Task: estimate the ML-r²SCAN result for CrPt6Ga (P4/mmm, #123).
Answer: log moment slope with log volume 0.9

Task: estimate the ML-r2SCAN+U result for Ti3VSb2(BiCl4)6 (R3, #146).
Answer: log moment slope with log volume 0.0

Q: What does ML-r2SCAN+U give for Mn3NiAsO9 (Pnma, #62)?
A: The log moment slope with log volume is 0.3.

Task: estimate the ML-r²SCAN result for Th4TaCo (C2/m, #12).
Answer: log moment slope with log volume 6.3

Task: estimate the ML-r²SCAN result for HfCoNi3Ge4Ir3 (Pnma).
Answer: log moment slope with log volume 2.1

Q: What does ML-r²SCAN give for AgEuP4O12 (P2_1, #4)?
A: The log moment slope with log volume is 0.1.

Task: estimate the ML-r²SCAN result for Co4N3As (P-6m2, #187).
Answer: log moment slope with log volume 3.3

Q: What does ML-r²SCAN give for Hf4MnRu5 (P4/mmm, #123)?
A: The log moment slope with log volume is 0.7.

Q: What does ML-r²SCAN give for Mg2MnAl (Fm-3m, #225)?
A: The log moment slope with log volume is 0.5.

Task: estimate the ML-r²SCAN result for GePtIr2O6 (I-4, #82).
Answer: log moment slope with log volume 1.8

Q: What does ML-r2SCAN+U give for K4Mg3VF12 (Im-3m, #229)?
A: The log moment slope with log volume is 0.0.

Task: estimate the ML-r²SCAN result for NiPd4Sn5 (Pmmm, #47).
Answer: log moment slope with log volume 3.8